Neural-network predictions for possibly hypothetical materials (not calculations):

Y16Ge9Bi4Te3 (P4/mmm) was studied in ML-r2SCAN+rVV10, where its enthalpy of formation equals -1.17 eV per atom.
Si4H5NO2S2 (P212121) was studied in ML-r2SCAN+rVV10, where its enthalpy of formation equals -1.00 eV per atom.
Within ML-r2SCAN+rVV10, AlGaNiS4 (Imma) is found to have an enthalpy of formation of -0.90 eV per atom.
Within ML-r2SCAN, PdGaIn3 (C2/m) is found to have an enthalpy of formation of -0.21 eV per atom.
Ir7Cu2Zn7Ca14C8 (P4/mmm) was studied in ML-r2SCAN, where its enthalpy of formation equals -0.32 eV per atom.
TcTa15Ca8O47F (P1) was studied in ML-r2SCAN, where its enthalpy of formation equals -3.20 eV per atom.
Within ML-r2SCAN, GaNi6In2 (P-3m1) is found to have an enthalpy of formation of -0.12 eV per atom.
Within ML-r2SCAN, Ba2RhPtIn6 (Pm) is found to have an enthalpy of formation of -0.60 eV per atom.